Task: estimate the ML-HSE result for HoEr8Sn3S4O12 (space group Cmm2) (remark: 4f levels left out).
Answer: estimated bandgap energy 0.2 eV

Task: estimate the ML-r²SCAN result for Mo at infinite dilution in β-W.
Answer: enthalpy of solution from the pure element 0.0 eV

Q: What does ML-r²SCAN give for SrY3Zn2Ga6 (space group P2/m)?
A: The incompressibility is 66 GPa.

Q: What does ML-r²SCAN+rVV10 give for Sr2Ti7O16 (space group R-3)?
A: The estimated bandgap energy is 3.0 eV.

Q: What does ML-r²SCAN give for Li2SmP2O7 (space group Imm2)?
A: The formation enthalpy is -2.8 eV atom⁻¹.

Task: estimate the ML-r²SCAN result for a neutral O vacancy in GeSiO4 (space group P3121) (O-rich).
Answer: formation energy 4.2 eV

Task: estimate the ML-r²SCAN result for the (10-13) surface plane of YTaSi3 (space group P6_3/mmc).
Answer: surface energy 1.6 J/m^2

Task: estimate the ML-r²SCAN+rVV10 result for RbLiCeBr6 (space group P-31c).
Answer: mh* 12 m₀

Task: estimate the ML-r²SCAN+rVV10 result for MgSe (space group P6_3mc).
Answer: formation enthalpy -1.4 eV atom⁻¹

Task: estimate the ML-HSE result for KCeO2 (space group R-3m).
Answer: estimated bandgap energy 2.7 eV

Task: estimate the ML-HSE06 with spin–orbit coupling result for In0.5Ga0.5P0.9375Sb0.0625/In0.125Al0.875P on GaAs(110) (remark: this method failed a lab check).
Answer: barrier height for electrons going from In0.5Ga0.5P0.9375Sb0.0625 to In0.125Al0.875P -0.2 eV

Q: What does an ML model of the study of adsorption in HSE06+D4 (starting from r²SCAN's structures) give for the (110) surface of Sc6AgGa2 (space group P42/mnm)?
A: The ΔE_ads of H (HSE06-D4) is -1.4 eV.